# Approximate values from a learned model for real and hypothetical materials

[ML-r²SCAN, quasi-harmonic to first order] CaGaAlSi2 [I-4m2]: mean linear thermal expansion coefficient at 300 K from r2SCAN = 15 ppm/°C
[ML-r²SCAN, quasi-harmonic to first order] LuPu3Sc9Te7 [C2/m]: mean linear thermal expansion coefficient at 300 K from r2SCAN = 13 ppm/°C